Surrogate-model predictions

At the estimated hybrid DFT (HSE06) level, the complex formed by silicon-site scandium and a vanadium interstitial in 4H-carborundum shows a complex binding energy for Fermi level at the valence band maximum (energy cost of separating the pair) of 1.59 eV.